1. N₄Si₂Zr (space group #4): ML-r2SCANh ΔEf -1.4 eV per atom